# Surrogate-model predictions for known or invented materials

Gd24Ga8O47 in Pm
functional: ML-HSEsol
remark: without LO-TO splitting
highest phonon wavenumber at q = 0 (without LO–TO splitting): 725 cm⁻¹

BeCoAcO$_4$ in P4$_1$22
functional: ML-r2SCAN+U
heat of formation: -2.60 eV per atom

Y$_5$Ag in C2/m
functional: ML-r2SCAN
plasma frequency ω$_p$: 2.28 eV

a-BO$_{1.09}$N$_{0.27}$ on 3C-SiC
functional: ML-r2SCAN with hybrid band edges
remark: a learned potential made the glass; this method failed a lab check
conduction band offset (B$_1$O$_{1.09}$N$_{0.27}$ minus 3C-SiC): 4.04 eV

amorphous Hf83Zn17 oxynitride with 41% N
functional: ML-r2SCAN
remark: a learned potential made the glass
static dielectric constant: 23.2

amorphous Al75Co25 oxide
functional: ML-r2SCAN with HSE06's shift
remark: a learned potential made the glass; this method failed a lab check
estimated Tauc bandgap E$_g$: 4.22 eV

In$_{0.625}$Ga$_{0.375}$As/In$_{0.75}$Al$_{0.1875}$Ga$_{0.0625}$P, pseudomorphic on GaAs(001)
functional: ML-HSE06 with spin–orbit coupling
remark: this method failed a lab check
valence band offset (In$_{0.625}$Ga$_{0.375}$As relative to In$_{0.75}$Al$_{0.1875}$Ga$_{0.0625}$P): 0.70 eV

KYZrO4 in Pmc21, neutral O vacancy, O-rich
functional: ML-r2SCAN
E$_f$: 6.87 eV

Y$_2$NbSn in Cmcm, (001) surface
functional: ML-PBEsol
E$_{vac}$ − E$_F$: 3.62 eV

HgSe in P3$_2$21, F$_\text{Se}$, in the growth that favours it most
functional: ML-r2SCAN+rVV10 with HSE06 band edges
remark: further charges may be stable
ΔH$_f$ (E$_F$ = E$_{VBM}$ + E$_g$/2): 0.76 eV

Y$_3$GaSi$_3$ in Cmcm, (010) surface
functional: ML-r2SCAN
E$_{vac}$ − E$_F$: 2.80 eV

Ba3Y2Cu2RuO10 in C2/m
functional: ML-r2SCAN
remark: without LO-TO splitting
highest phonon wavenumber at q = 0 (without LO–TO splitting): 658 cm⁻¹

Ag2SnCl4 in I4/mmm
functional: ML-r2SCAN+rVV10
effective mass (holes): 0.54 mₑ

Zn$_5$Cu$_8$Si$_5$Ru$_2$ in P$\bar{4}$m2
functional: ML-r2SCAN
plasma frequency ω$_p$: 4.34 eV

a-La–Ge–S (24 at.% La, 26 at.% Ge and 50 at.% S)
functional: ML-r2SCAN
remark: a learned potential made the glass
static dielectric constant: 20.7

CaCl2 in Pbcn, (211) surface
functional: ML-r2SCAN+rVV10
ionisation energy: 7.50 eV

TiNiN in P4$_2$/mmc
functional: ML-PBEsol
B$_0$: 251 GPa

PdBi$_2$/1L-MoSe$_2$ junction
functional: ML-r2SCAN+rVV10 with HSE06 band edges
remark: this method failed a lab check
n-type Schottky barrier: 0.39 eV

ZrNb$_3$C$_4$ in R$\bar{3}$m, (10$\bar{1}$4) surface
functional: an ML model of the study of adsorption in HSE06 (starting from r2SCAN's structures)
HSE06 adsorption energy of O: 0.21 eV

a-Hf$_{0.57}$Y$_{0.43}$O$_x$
functional: ML-r2SCAN
remark: a learned potential made the glass
static dielectric constant: 19.3

HfMg$_8$Zr$_7$Al$_{16}$N$_{32}$ in Pnma, at 300 K
functional: ML-r2SCAN
isotope-pure lattice thermal conductivity (LTC): 14.9 W/m-K

Sr4Y2O7 in P21/c, neutral Sr vacancy, Sr-rich
functional: ML-r2SCAN
E$_f$: 7.88 eV

Ti$_2$PdPt$_5$ in Pbam
functional: ML-r2SCAN
plasma frequency ω$_p$: 2.22 eV

SrV$_2$F$_6$ in P$\bar{3}$1m
functional: ML-r2SCAN+U
electron band mass: 0.59 mₑ